Estimates, from a fitted model

Columns: ML-estimated lattice constant a [nm]; ML-estimated mean atomic volume [Å³ per atom]
P6/mmm YNi$_{0.42}$Co$_{3.58}$Si 0.5086 13.7
R-3c Ni3HgPb7 0.877 23
P-3m1 Rb2PbF6 0.6255 17.4
P4/nmm BeNaP 0.3773 16.9
I-43m IrSn$_{12}$Na$_{10}$ 1.198 29
P4/nmm NdNiAsO 0.4021 16.6
Fd-3m Ti$_2$Ga$_{20}$La 1.301 17.9
I4/mmm YbRb$_2$F$_4$ 0.4928 21
P4/nmm CuEuSbF 0.4166 19.9
I4/mmm LaRb$_2$Br$_4$ 0.640 39
P6$_3$/mmc Ta$_{0.2}$Te$_2$Mo$_{0.8}$ 0.3637 25
Fm-3m Sn$_{0.3}$Ca$_{0.7}$Se 0.5626 27
R-3m Co5.75Mo7.25 0.5904 13.3
I4$_1$/acd FeCsSi$_2$O$_6$ 0.924 15.5
P4/mmm Co$_2$PrIO$_4$ 0.4384 15.2
P63/mmc Sc0.95Ho0.05Os2 0.5172 16.5
P63/mmc Ba6Dy2Sn4O17 0.5755 15.4
P6/mmm Ti$_{0.78}$Cr$_{0.22}$B$_2$ 0.3386 8.4
P4$_2$/mnm WRh$_2$O$_6$ 0.4549 10.7
Im-3m Fe$_{0.9}$Ni$_{0.1}$ 0.632 11.9
I-4m2 RbGe$_3$ 0.875 28
I41/amd Gd2H5 0.5783 11.3
R-3m Fe$_6$CoO$_4$ 0.4540 11.0
I4/mmm SnK$_2$O$_4$ 0.4772 16.4